Output of a DFT surrogate for real and hypothetical materials

Calculations on Ti8RuRh3 (P4/mmm) with ML-r2SCAN yield a Drude plasma frequency of 3.59 eV.

With ML-r2SCAN, we obtain for Mg2Zn (#70) a rigidity modulus of 22.2 GPa.

With ML-r2SCAN, we obtain for Zr10NiSnSb4 (#97) a rigidity modulus of 60 GPa.

With ML-r²SCAN+U, we obtain for a neutral nitrogen vacancy in C4H5N3O4S (#14) (N-rich) an E_f of 1.33 eV.